Values estimated by a neural network for real and hypothetical materials

P63/mmc WSe2(0001) on R-3m Ba2PCl(10-14) | ML-r2SCAN+rVV10 with HSE06 band edges | valence-band offset (WSe₂ minus Ba₂PCl): -0.6 eV
cubic SrO(100)/tetragonal Cs₂HgO₂(001) heterostructure | ML-r2SCAN+rVV10 with HSE06 band edges | valence-band offset (SrO minus Cs₂HgO₂): 0.4 eV